Rough figures, taken from calculations and perturbed at random

crystal & symmetry & system & method & remark & result \\
\hline
wurtzite GaN & - & nearest-neighbor pair of a N vacancy and Fe substituting for Ga & approximate HSE06 & - & location of ε(+2/+1) above the valence band edge 0.65 eV \\
monoclinic ZrO2 & - & Mg on Zr's site next to Ti on Zr's site & approximate HSE06 & the host may rearrange around Mg_Zr–Ti_Zr(+1) & transition level below conduction band (+1/0) 4.63 eV \\
Hf0.5Zr0.5O2 in hafnia's polar orthorhombic form, with Hf and Zr in alternate (001) planes & - & complex of a vacant O site and a H_i interstitial & approximate HSE06 & - & transition level above valence band (-2/-3) 5.88 eV \\
3C-SiC & F-43m & P_Si-V_C pair & approximate HSE06 & - & reaction energy gain for P_Si(+1) + v_C(0) + e⁻ → P_Si–v_C(0) 1.23 eV \\
monoclinic Ga2O3 & - & F on the O sublattice paired with an interstitial O atom at nearest-neighbour distance & approximate HSE06 & the host may rearrange around F_O–O_i(+1) & reaction energy gain for F_O(+1) + O_i(0) → F_O–O_i(+1) 0.27 eV \\
MoS2 & P63/mmc & mobile interstitial Ru carrying total charge 0, bulk 2H & approximate r2SCAN & At the highest saddle the closed shell isn't the lowest electronic state; If the spin changes on the way, to 2 unpaired electrons, the barrier in r2SCAN could be as low as 0.87 eV; If the spin changes on the way, to 2 unpaired electrons, the barrier in HSE06 could be as low as 0.78 eV & long-range migration barrier (within the (0 0 1) plane) 1.27 eV \\
α-quartz SiO2 & - & nearest-neighbor pair of a K interstitial and a Hf_Si substitution & approximate HSE06 & the host may rearrange around Hf_Si–K_i(-1) & transition level for +1/-1 relative to the VBM 6.25 eV \\
WS2 & P63/mmc & migration of interstitial chlorine, bulk 2H, charge +1 & approximate r2SCAN & - & migration barrier (within the (0 0 1) plane) 0.06 eV \\
bixbyite In2O3 & - & Mg_In-Zn_In pair & approximate HSE06 & - & binding energy (positive if they attract) (Fermi level at the conduction band's bottom) -0.33 eV \\
cubic BN & - & B monovacancy directly beside O occupying one N site & approximate HSE06 & - & 0/-1 thermodynamic level below the CBM 3.45 eV \\
monoclinic HfO2 & - & extra, interstitial H atom beside C in place of one O atom & approximate HSE06 & - & binding energy (positive if they attract) (C_O(0) + H_i(+1) → C_O–H_i(+1)) 1.82 eV \\
MgO & - & Br in interstitial configuration [-1], rock-salt & approximate HSE06 & - & kinetic barrier to long-range diffusion (in all three dimensions) 1.6 eV \\